Estimates for ideal, clean interfaces

{"formula": "Fm-3m Cu(111) on P6/mmm NbB2(11-20)", "xc": "surrogate r2SCAN+rVV10", "work of separation per unit area [J/m²]": 3.42}
{"formula": "strontium(10-10)/neodymium phosphate (001)", "xc": "surrogate r2SCAN+rVV10", "remark": "this method failed a lab check: work of separation", "work of separation per unit area [J/m²]": 1.25}
{"formula": "Ag(111) on CaO(110) (rock salt structure)", "xc": "surrogate r2SCAN+rVV10", "remark": "this method failed a lab check: a work of adhesion's change between two substrates", "interface separation energy [J/m²]": 1.21}
{"formula": "lanthanum monoselenide (100)/zinc selenide (110)", "xc": "surrogate r2SCAN+rVV10", "remark": "this method failed a lab check: work of separation", "work of separation per unit area [J/m²]": 0.69}
{"formula": "titanium(0001)/beryllium(10-10)", "xc": "surrogate r2SCAN+rVV10", "work of separation per unit area [J/m²]": 4.26}
{"formula": "ThRh3(110)/hexagonal molybdenum disulfide (0001)", "xc": "surrogate r2SCAN+rVV10", "remark": "this method failed a lab check: work of separation", "work of separation per unit area [J/m²]": 1.68}
{"formula": "zinc-blende boron nitride (110)/rhodium(III) oxide (100)", "xc": "surrogate r2SCAN+rVV10", "work of separation per unit area [J/m²]": 1.61}
{"formula": "titanium disilicide (001) [Fddd]/tungsten disulfide (0001)", "xc": "surrogate r2SCAN+rVV10", "remark": "this method failed a lab check: work of separation", "work of separation per unit area [J/m²]": 0.59}
{"formula": "nickel carbide (10-14)/zinc(10-10)", "xc": "surrogate r2SCAN+rVV10", "work of separation per unit area [J/m²]": 3.59}
{"formula": "PrCd(111)/Mo5Ge3(101)", "xc": "surrogate r2SCAN+rVV10", "work of separation per unit area [J/m²]": 3.03}
{"formula": "C49-structured zirconium disilicide (001)–copper(001) interface", "xc": "surrogate r2SCAN+rVV10", "remark": "this method has passed no lab check, and failed one on pairs that react", "interface separation energy [J/m²]": 2.98}
{"formula": "Fd-3m YIr2(100) on R-3m KPrO2(0001)", "xc": "surrogate r2SCAN+rVV10", "remark": "this method failed a lab check: work of separation", "work of separation per unit area [J/m²]": 0.7}